A machine-learned model estimated all of the following values to approximate the stated functional; they are not calculations or measurements. Some random noise has been added.

In ML-estimated r2SCAN, the segregation energy associated with the VIr3/Ge(001) interface with interstitial Cl (remark: an idealized interface) is -1.8 eV.
Entry for Ir(111) on HfO2(111) (baddeleyite structure) with 9.2 atoms of Ti per square nanometre between them (remark: this method failed a lab check: a work of adhesion's change between two substrates): ML-estimated r2SCAN+rVV10 relaxed separation energy per unit area = 2.5 J/m2.
Question: For the Ta(110)-on-TiAl-ended antiperovskite-type Ti3AlN(001) interface carrying 8.9e14 atoms/cm² of O (remark: not checked against measurements), what is the relaxed work of adhesion in ML-estimated r2SCAN? Answer: 2.12 J/m2.
With the ML-estimated HSE06 functional, the interstitial-to-cluster binding energy for a vacant site bordered by three C in substitutional positions in Si with a single W interstitial attached (remark: all defects neutral) works out to 3.73 eV.
We report the ML-estimated r2SCAN+rVV10 work of separation after relaxation for a film of CuZn(110) on CoSi2(111) (fluorite structure) with 2.0e14 atoms/cm² of O at the interface (remark: this method has passed no lab check, and failed one on pairs that react) as 2.4 J/m2.
Here the binding energy (neutral pair relative to its separate neutral parts, positive if bound) for a substitutional W atom and one vanadium atom in place of a host Si atom side by side in silicon is given by ML-estimated HSE06 as 1.9 eV.
